Learned estimates of DFT results for real and hypothetical materials

ML-HSE06 run on ZrSnF6 [P2/c], S at the F position (remark: further charges may be stable) finished: donor level (+/0) above Ev = 1.80 eV
ML-r2SCAN run on IrSbTe [P21/c] finished: total (electronic + ionic) dielectric constant = 24.3
ML-r2SCAN run on (102)-oriented ZrGaAl surface [Pnma] finished: surface energy = 1.64 J m⁻²
ML-HSE06+SOC run on Si0.46875Ge0.40625Sn0.125/AlAs0.0625P0.9375 on In0.5625Ga0.4375As(001) (remark: this method failed a lab check) finished: Ec(AlAs0.0625P0.9375) - Ec(Si0.46875Ge0.40625Sn0.125) = -0.05 eV
an ML model of the study of adsorption in HSE06 (starting from r²SCAN's structures) run on (201)-oriented Lu2Cu2In surface [P4/mbm] finished: Ead of H using HSE06 = -0.84 eV
ML-HSE06 run on Bi23MoSe30S6 [Cm] finished: estimated band gap Eg = 0.93 eV
ML-r2SCAN run on Ni in Ru at 400 K finished: grain boundary segregation free energy = -0.37 eV
ML-r2SCAN run on (001)-oriented Sc3Ni18As19 surface [Cm] finished: r²SCAN adsorption energy of S = -0.70 eV
ML-r²SCAN+rVV10 run on Cu3Te4 [Pmn21] finished: estimated band gap Eg = 0.00 eV
ML-r²SCAN+rVV10 run on glassy Mg0.52Si0.48OxNy (N/(N+O) = 0.62) (remark: a learned potential made the glass) finished: Young's modulus of elasticity = 162 GPa
ML-r²SCAN on a learned potential's paths run on La2NiZn10 [I4/mmm], interstitial Zn diffusion, path: the easiest finished: migration energy ΔEm = 0.19 eV
ML-r2SCAN run on Al3Lu gate on a-HfO2 (remark: a learned potential made the glass; this method failed a lab check) finished: effective work function of the metal on the dielectric = 3.45 eV
ML-r²SCAN+U run on Li4CaCoO4 [P-3m1] finished: shear modulus μ = 69 GPa
ML-HSE06+SOC run on junction between Ga0.875In0.125As and In0.5625Al0.0625Ga0.375P, strained to GaAs (001) (remark: this method failed a lab check) finished: Ev(In0.125Ga0.875As) - Ev(In0.5625Al0.0625Ga0.375P) = 0.54 eV
ML-r²SCAN with HSE06 band edges run on In7GaO12 [C2/c], Cl at the O position (remark: further charges may be stable) finished: acceptor level (0/-) above Ev = 3.13 eV
an ML model of the study of a defect (r²SCAN, against HSE06's band edges, with one trapped carrier's self-interaction removed) run on Al2SnO4 [Ama2], interstitial Cs atom (remark: further charges may be stable) finished: defect formation energy E_f (EF at midgap, most favorable chemical potentials) = 2.29 eV
ML-r²SCAN+rVV10 run on amorphous Sb30Te56Se14 (remark: a learned potential made the glass) finished: Young's modulus of elasticity = 20.6 GPa
ML-HSE06+SOC run on junction between Ga0.1875Al0.8125As and AlP0.4375As0.5625, strained to GaAs (001) (remark: this method failed a lab check) finished: Ev(Al0.8125Ga0.1875As) - Ev(AlAs0.5625P0.4375) = 0.27 eV
ML-RPBE run on (010)-oriented WAlSi surface [Fdd2] finished: DFT (RPBE) adsorption energy for H* = -0.37 eV
ML-r2SCAN run on TiY gate on a-Al2O3 (remark: a learned potential made the glass; this method failed a lab check) finished: effective work function of the metal on the dielectric = 3.38 eV
ML-HSE06 run on Rb2BaCdBi2 [Pmc21], interstitial H atom (remark: further charges may be stable) finished: donor level (+/0) above Ev = 0.29 eV
ML-r2SCAN run on (0001)-oriented Sc10Ge6C surface [P-31m] finished: r²SCAN adsorption energy of H = -0.99 eV
ML-r²SCAN with HSE06 band edges run on Yb on GaN(000-1) (remark: this method failed a lab check) finished: Schottky barrier Φn = 0.55 eV
ML-HSE06 run on (021)-oriented Cd4Si4Sb3As2P3 surface [Pm], from the bulk band edges finished: ionization energy = 4.91 eV
ML-r²SCAN+rVV10 with HSE06 band edges run on interface between TiN (001) and tetragonal zirconia-structured HfO2 (001) finished: Schottky barrier Φn = 1.25 eV
ML-HSE06 run on In2Mo4O15 [P21/c], Sn on In's site (remark: further charges may be stable) finished: donor level (+/0) above Ev = 3.85 eV
ML-r²SCAN+rVV10 run on amorphous Ca50Ga37In13 oxide (remark: a learned potential made the glass) finished: density (d) = 4.31 g/cm3
ML-r2SCAN run on HfBe gate on a-ZrO2 (remark: a learned potential made the glass; this method failed a lab check) finished: effective work function of the metal on the dielectric = 3.73 eV
ML-r2SCAN run on (11-20)-oriented SrB9Mn4 surface [R3c] finished: vacuum work function = 3.67 eV
ML-r2SCAN run on (11-2)-oriented In8Co3AlAs12 surface [P1] finished: surface energy = 0.69 J m⁻²
ML-r2SCAN run on BaCaZn3 [Pmmn] finished: estimated band gap Eg = 0.00 eV
ML-HSE06 run on Rb2ZrSe3 [P-4] finished: estimated band gap Eg = 2.55 eV